# Approximate values from a learned model for possibly hypothetical materials (not first-principles results)

compound & functional & remark & hole barrier from the first layer into the second [eV] \\
\hline
Ba₀.₅Sr₀.₅HfO₃/SrZrO₃ on BiScO₃(001) & an ML model of a dielectric-dependent hybrid with spin–orbit coupling & this method failed a lab check & 0.04 \\